Q: What does ML-DFT-r2SCAN give for Cu2Ag2Pt3O11 (#160)?
A: The plasma frequency ω_p is 1.2 eV.

Task: estimate the ML-DFT-r2SCAN result for Sr4Zn3Si3Ge2 (#194).
Answer: plasma frequency ω_p 2.0 eV

Task: estimate the ML-DFT-r2SCAN result for La2Rh4BiSb3 (#166).
Answer: plasma frequency ω_p 3.3 eV

Q: What does ML-DFT-r2SCAN give for Y3Mg6Pt4Au2 (P-4m2)?
A: The plasma frequency ω_p is 4.3 eV.

Q: What does ML-DFT-r2SCAN give for Sr5Ni4Zn (#12)?
A: The plasma frequency ω_p is 2.5 eV.

Task: estimate the ML-r2SCAN+rVV10 result for ThMn (#166).
Answer: plasma frequency ω_p 2.5 eV

Q: What does ML-DFT-r2SCAN give for CaYMg2Ce4 (#166)?
A: The plasma frequency ω_p is 1.9 eV.

Q: What does ML-DFT-r2SCAN give for WPd8 (#139)?
A: The plasma frequency ω_p is 4.3 eV.

Task: estimate the ML-DFT-r2SCAN result for Ca5Cu (#8).
Answer: plasma frequency ω_p 2.9 eV

Q: What does ML-DFT-r2SCAN give for Sr2InSn6 (#164)?
A: The plasma frequency ω_p is 4.6 eV.

Task: estimate the ML-DFT-r2SCAN result for Sr2MnPdN (#127).
Answer: plasma frequency ω_p 2.2 eV

Q: What does ML-DFT-r2SCAN give for MgCuGe (I4/mmm)?
A: The plasma frequency ω_p is 5.9 eV.